Machine-learning estimates, not calculations

When Fe_i diffusion in ordered ferroelectric Hf0.5Zr0.5O2 (Pc) (+3 charge state) is calculated with ML-estimated hybrid DFT (HSE06), the migration barrier is 2.57 eV.
When vacancy-mediated chlorine diffusion on the oxygen sublattice in tetragonal ZrO2 (P4_2/nmc) (+3 charge state) is calculated with estimated DFT (r2SCAN), the migration barrier is 1.24 eV.
We ran surrogate DFT (r2SCAN) on Cr_i diffusion in bulk 2H-WSe2 (P6_3/mmc) (+2 charge state) and found that its migration barrier is 1.04 eV.
When Pd migration by the interstitial mechanism in Si (Fd-3m) (diamond-cubic, charge +1) is calculated with ML-DFT (r2SCAN), the migration barrier is 0.24 eV.
When Fe migration by the vacancy mechanism in SnO2 (P42/mnm) (rutile, on Sn's site, paired with a vacancy of Sn, charge 0) is calculated with ML-DFT (r2SCAN), the migration barrier is 3.38 eV.
When vacancy-mediated lanthanum diffusion on the zinc sublattice in Te1 Zn1 (-1 charge state) is calculated with ML-predicted DFT (r2SCAN), the migration barrier is 1.63 eV.
We ran ML-estimated DFT (r2SCAN) on Ni_i diffusion in 4H-SiC (P6_3mc) (+2 charge state) and found that its migration barrier is 2.18 eV.
When W_i diffusion in zircon-type HfSiO4 (I4_1/amd) (+4 charge state) is calculated with surrogate DFT (r2SCAN), the migration barrier is 1.16 eV.
When vacancy-mediated carbon diffusion on the oxygen sublattice in rutile GeO2 (P4_2/mnm) (+2 charge state) is calculated with ML-estimated DFT (r2SCAN), the migration barrier is 2.54 eV.
When Bi_i diffusion in anatase TiO2 (I4_1/amd) (+3 charge state) is calculated with estimated DFT (r2SCAN), the migration barrier is 1.31 eV.
We ran surrogate DFT (r2SCAN) on Sb_i diffusion in Ge (neutral) and found that its migration barrier is 0.52 eV.
We ran estimated DFT (r2SCAN) on Mn_i diffusion in tetragonal SnO (P4/nmm) (neutral) and found that its migration barrier is 0.62 eV.
When Ti_i diffusion in cuprite Cu2O (Pn-3m) (+4 charge state) is calculated with ML-DFT (r2SCAN), the migration barrier is 0.88 eV.
We ran ML-estimated DFT (r2SCAN) on vacancy-mediated boron diffusion on the magnesium sublattice in Mg1 O1 (-1 charge state) and found that its migration barrier is 2.25 eV.
We ran ML-predicted hybrid DFT (HSE06) on vacancy-mediated phosphorus diffusion on the oxygen sublattice in monoclinic HfO2 (P2_1/c) (-1 charge state) and found that its migration barrier is 3.23 eV.
When Pd_i diffusion in orthorhombic YF3 (Pnma) (+3 charge state) is calculated with ML-estimated DFT (r2SCAN), the migration barrier is 2 eV.
We ran ML-estimated DFT (r2SCAN) on As_i diffusion in Se1 Zn1 (neutral) and found that its migration barrier is 0.53 eV.
When W_i diffusion in garnet Y3Al5O12 (Ia-3d) (+6 charge state) is calculated with estimated DFT (r2SCAN), the migration barrier is 1.95 eV.
When P_i diffusion in α-quartz SiO2 (P3_221) (+3 charge state) is calculated with ML-DFT (r2SCAN), the migration barrier is 1.18 eV.
We ran estimated hybrid DFT (HSE06) on As_i diffusion in Ga1 N1 (+5 charge state) and found that its migration barrier is 2.22 eV.
We ran ML-estimated DFT (r2SCAN) on H_i diffusion in rhombohedral LaAlO3 (R-3c) (-1 charge state) and found that its migration barrier is 0.93 eV.
When vacancy-mediated iodine diffusion on the tantalum sublattice in rocksalt TaC (Fm-3m) is calculated with surrogate DFT (r2SCAN), the migration barrier is 5.09 eV.
We ran ML-hybrid DFT (HSE06) on Sc_i diffusion in Cd1 Te1 (+1 charge state) and found that its migration barrier is 0.87 eV.
When Nb_i diffusion in orthorhombic Si2N2O (Cmc2_1) (+2 charge state) is calculated with ML-estimated hybrid DFT (HSE06), the migration barrier is 0.9 eV.
We ran estimated DFT (r2SCAN) on Fe_i diffusion in rhombohedral LiTaO3 (R3c) (neutral) and found that its migration barrier is 0.85 eV.
When Re_i diffusion in θ-Al2O3 (C2/m) (neutral) is calculated with ML-DFT (r2SCAN), the migration barrier is 0.62 eV.
We ran ML-predicted DFT (r2SCAN) on Al_i diffusion in In1 P1 (+1 charge state) and found that its migration barrier is 1.25 eV.
We ran ML-estimated DFT (r2SCAN) on As_i diffusion in hexagonal La2O3 (P-3m1) (+5 charge state) and found that its migration barrier is 1.92 eV.
We ran ML-hybrid DFT (HSE06) on I migration by the vacancy mechanism in BN (F-43m) (zinc-blende, on N's site, paired with a vacancy of N, charge +3) and found that its migration barrier is 7.3 eV.
When interstitial vanadium diffusion in As1 Ga1 (+1 charge state) is calculated with ML-estimated hybrid DFT (HSE06), the migration barrier is 0.98 eV.
When Br migration by the vacancy mechanism in Ga2O3 (C2/m) (β-phase, on O's site, paired with a vacancy of O, charge +3) is calculated with ML-predicted hybrid DFT (HSE06), the migration barrier is 2.1 eV.
We ran ML-estimated DFT (r2SCAN) on Ti_i diffusion in Ga1 Sb1 (+1 charge state) and found that its migration barrier is 1.34 eV.